Surrogate-model predictions

LaRh$_{2}$(111) (Fd-3m)/Si(100) (Fd-3m); estimated r²SCAN+rVV10 (remark: this method failed a lab check: work of separation); work of separation: 3.34 J/m^2
PtSn$_{2}$(110) (Fm-3m)/TbTe(100) (Fm-3m); estimated r²SCAN+rVV10; work of separation: 1.1 J/m^2
In(110) (I4/mmm)/Rh$_{2}$O$_{3}$(100) (Pbcn); estimated r²SCAN+rVV10 (remark: this method failed a lab check: work of separation); work of separation: 2.07 J/m^2
PrB$_{6}$(111) (Pm-3m)/Ti$_{2}$O(10-10) (P-3m1); estimated r²SCAN+rVV10; work of separation: 4.2 J/m^2
P6/mmm ScB2(10-11) on C2/m BaBiO3(010); estimated r²SCAN+rVV10 (remark: this method failed a lab check: work of separation); work of separation: 3.63 J/m^2
Cr$_{3}$C$_{2}$(001) (Pnma)/Ge(100) (Fd-3m); estimated r²SCAN+rVV10 (remark: this method failed a lab check: work of separation); work of separation: 2.76 J/m^2
Pm-3m SmRh(111) on Fm-3m Pb(110); estimated r²SCAN+rVV10; work of separation: 2.04 J/m^2
R-3m Ti5Al2C3(0001) on P-3m1 Co2AlSi2(11-20); estimated r²SCAN+rVV10; work of separation: 4.27 J/m^2
Ibam Ba2ZnSb2(110) on P2/c YTaO4(010); estimated r²SCAN+rVV10; work of separation: 0.45 J/m^2
KCuO$_{2}$(010) (Cmcm)/AlInN$_{2}$(010) (Pmc2$_{1}$) [wurtzite (10-10)]; estimated r²SCAN+rVV10; work of separation: 0.53 J/m^2
NbB$_{2}$(10-11) (P6/mmm)/NiB(010) (Cmcm); estimated r²SCAN+rVV10; work of separation: 3.15 J/m^2
La(001) on a LaAlO$_{3}$(10−10) substrate; estimated r²SCAN+rVV10 (remark: this method failed a lab check: a work of adhesion's change between two substrates); work of separation: 1.31 J/m^2
CuTe(001) (Pmmn)/RbSmS$_{2}$(10-14) (R-3m); estimated r²SCAN+rVV10 (remark: this method failed a lab check: work of separation); work of separation: 0.29 J/m^2
I4/mcm CuAl2(101) on P4/mmm PdHg(101); estimated r²SCAN+rVV10; work of separation: 2.47 J/m^2
W$_{2}$B(001) (I4/mcm)/SrMoO$_{4}$(001) (I4$_{1}$/a); estimated r²SCAN+rVV10 (remark: this method failed a lab check: work of separation); work of separation: 1.82 J/m^2
Rh$_{2}$P(100) (Fm-3m)/HfMo$_{2}$(111) (Fd-3m); estimated r²SCAN+rVV10; work of separation: 5.87 J/m^2